A fitted model's guesses for known or invented materials

K2Hf(PO4)2 (space group P-3) was studied in ML-r2SCAN, where its electron band mass equals 1.15 mₑ.

The Pt_{i} defect in Sr2Pt3O8 (space group C2/m) was studied in ML-r2SCAN with HSE06 band edges (remark: further charges may be stable), where its (0/−1) charge transition level above the VBM equals 1.85 eV.

Within ML-r2SCAN+rVV10, orthorhombic perovskite YScO3 (001) covered by face-centered cubic Al (111) (remark: this method failed a lab check) is found to have an interface separation energy of 1.48 J m⁻².

BiTa on amorphous HfO2 was studied in ML-r2SCAN (remark: a learned potential made the glass), where its work of separation W_sep without relaxation equals 0.27 J m⁻².

Fm-3m YSe(100) on Pnma GdScO3(110) was studied in ML-r2SCAN+rVV10 (remark: this method failed a lab check), where its interface separation energy equals 1.30 J m⁻².

Within ML-r2SCAN, a solid solution of tungsten in platinum at a temperature of 650 K is found to have a grain boundary segregation free energy of -0.03 eV.

Ba2PdO2Cl2 (space group I4/mmm) was studied in ML-r2SCAN+rVV10, where its G-modulus equals 30.2 GPa.

Within ML-HSE06, NaMnP2O7 (space group P1) is found to have an estimated band gap E_g of 2.93 eV.

The (20-1) surface of Hf7P4 (space group C2/m) was studied in ML-r2SCAN+rVV10, where its E_surf equals 2.09 J m⁻².

Within ML-r2SCAN+rVV10 with HSE06 band edges, P63/mmc Ru(10-10) on C2/m Ga2O3(100) (remark: this method failed a lab check) is found to have a Φ_Bn of 0.39 eV.

Within ML-HSE06 + SOC, InAlN (In fraction 0.0625)/AlGaN (Al fraction 0.125), strained to GaN (0001) (remark: this method failed a lab check) is found to have a VBM of In0.0625Al0.9375N relative to Al0.125Ga0.875N of -0.43 eV.

amorphous Te60Nb22Ti9Fe9 oxide was studied in ML-r2SCAN+rVV10 (remark: a learned potential made the glass), where its ρ equals 5.14 g/cm3.

Within ML-r2SCAN+rVV10, the Cu (001)–RuB2 (210) interface (remark: this method failed a lab check) is found to have a work of interfacial separation per unit area of 3.23 J m⁻².

monolayer PdS2 on Ag(100) was studied in ML-r2SCAN+rVV10 with HSE06 band edges (remark: this method failed a lab check), where its Φ_Bn equals 0.45 eV.

Within ML-r2SCAN, amorphous Ti63Se37 oxide (remark: a learned potential made the glass) is found to have a formation energy per atom of -2.29 eV atom⁻¹.

Within ML-DD-RSH-CAM, Ga on Ba's site in Ba3Ga2O6 (space group I4/mmm) (remark: further charges may be stable) is found to have a (+1/0) charge transition level above the VBM of 3.48 eV.

Rb3Ag2TlF9 (space group P-3m1) was studied in ML-r2SCAN+rVV10, where its estimated band gap E_g equals 0.00 eV.

Within ML-r2SCAN, Ca4Ge2P6RuO24 (space group R-3m) is found to have a hole eff. mass of 17.0 mₑ.

Within ML-r2SCAN, a (101)-oriented Pt2Ti5N4 surface (space group I4/mmm) is found to have a fluorine adsorption energy calculated with the r²SCAN functional of -2.07 eV.

Within ML-r2SCAN+rVV10, FeTa4Te4 (space group Pbam) is found to have a ħω_p of 1.52 eV.

Sc3Lu deposited on amorphous ZrO2 was studied in ML-r2SCAN (remark: a learned potential made the glass), where its work of separation W_sep without relaxation equals 5.10 J m⁻².

Cs6Te2S (space group I4/mmm) (at 300 K) was studied in ML-r2SCAN+rVV10, where its phonon thermal conductivity of the isotopically pure crystal equals 0.53 W/(m·K).

a Ti2Cu3/Si (100) Schottky junction was studied in ML-r2SCAN, where its specific interface energy γ_i equals -0.33 J m⁻².

Within ML-r2SCAN, Li4Hf3O8 (space group P2/c) is found to have a G-modulus of 60 GPa.